At the ML-r2SCAN + spin-orbit coupling level, orthorhombic Cs2AuBr [Cmcm] shows a SOC-corrected r2SCAN band gap of 0.73 eV.

At the ML-r2SCAN + spin-orbit coupling level, orthorhombic Ba3SbP [Cmmm] shows a SOC-corrected r2SCAN band gap of 0.44 eV.

According to ML-r2SCAN + spin-orbit coupling, monoclinic C4H5FO2 [P21/c] has a SOC-corrected r2SCAN band gap of 4.20 eV.

According to ML-r2SCAN + spin-orbit coupling, trigonal LaY(PO4)2 [P-3m1] has a SOC-corrected r2SCAN band gap of 4.60 eV.

At the ML-r2SCAN + spin-orbit coupling level, hexagonal BiYMoO6 [P63mc] shows a SOC-corrected r2SCAN band gap of 1.72 eV.

At the ML-r2SCAN + spin-orbit coupling level, Cs6Tl3Cd3At10Br5 [C2/m] shows a SOC-corrected r2SCAN band gap of 1.95 eV.

At the ML-r2SCAN + spin-orbit coupling level, orthorhombic C6H2Na2Ir2O4 [Pnma] shows a SOC-corrected r2SCAN band gap of 0.64 eV.

According to ML-r2SCAN + spin-orbit coupling, orthorhombic C15H18S2O5 [Imm2] has a SOC-corrected r2SCAN band gap of 3.31 eV.